Within ML-r2SCAN+rVV10, the C<sub>18</sub>H<sub>14</sub>FNO<sub>4</sub>(101) surface (P2<sub>1</sub>, no. 4) is found to have a surface formation energy of 0.1 J/m^2.
the intermetallic SrHg<sub>4</sub>Mg(41-50) surface (P-6, no. 174) was studied in ML-r2SCAN meta-GGA, where its surface formation energy equals 0.5 J/m^2.
Within ML-r2SCAN+rVV10, a (01-12) slab of RbTaBr<sub>6</sub> (rubidium tantalum bromide) (R-3, no. 148) is found to have a surface formation energy of 0.2 J/m^2.
Within ML-r2SCAN meta-GGA, a (100) slab of MoReSi<sub>4</sub> (molybdenum rhenium silicide) (P4/mmm, no. 123) is found to have a surface formation energy of 2.4 J/m^2.
The (100) surface of LiBaIrF6 (P21/c) was studied in ML-r2SCAN meta-GGA, where its surface formation energy equals 0.4 J/m^2.
Within ML-DFT (PBEsol), the (100) surface of La3InN3 (P4/mmm) is found to have a surface formation energy of 0.7 J/m^2.
A (100) slab of Pt<sub>5</sub>Mo<sub>5</sub>Si<sub>6</sub> (platinum molybdenum silicide) (Pc, no. 7) was studied in ML-r2SCAN meta-GGA, where its surface formation energy equals 1.8 J/m^2.
Within ML-r2SCAN meta-GGA, the La<sub>12</sub>Bi<sub>3</sub>AsO<sub>28</sub>(11-2) surface (C2/m, no. 12) is found to have a surface formation energy of 0.7 J/m^2.
A (100) slab of YZrTaC<sub>5</sub> (yttrium zirconium tantalum carbide) (Fmmm, no. 69) was studied in ML-r2SCAN meta-GGA, where its surface formation energy equals 1.2 J/m^2.
the intermetallic Ba<sub>3</sub>In<sub>4</sub>Pb(131) surface (Cmcm, no. 63) was studied in ML-r2SCAN meta-GGA, where its surface formation energy equals 0.6 J/m^2.
the AlGaFe<sub>2</sub>Ni<sub>2</sub>Pt<sub>8</sub>Au<sub>2</sub>(102) surface (P4/mmm, no. 123) was studied in ML-r2SCAN meta-GGA, where its surface formation energy equals 1.7 J/m^2.
the intermetallic Ca<sub>2</sub>Al<sub>7</sub>(10-14) surface (R-3m, no. 166) was studied in ML-RPBE, where its surface formation energy equals 0.7 J/m^2.
Within ML-r2SCAN meta-GGA, the (100) surface of Cs4TaSb11O32 (Fmmm) is found to have a surface formation energy of 1.0 J/m^2.
Within ML-r2SCAN+rVV10, the (40-1) surface of Cu3P11 (Cm) is found to have a surface formation energy of 0.9 J/m^2.
Within ML-r2SCAN meta-GGA, a (10-11) slab of Ba<sub>21</sub>Na<sub>7</sub>Gd<sub>7</sub>O<sub>26</sub> (barium sodium gadolinium oxide) (R3m, no. 160) is found to have a surface formation energy of 0.4 J/m^2.
the intermetallic Ti<sub>2</sub>IrCu(001) surface (Cmcm, no. 63) was studied in ML-r2SCAN+rVV10, where its surface formation energy equals 2.4 J/m^2.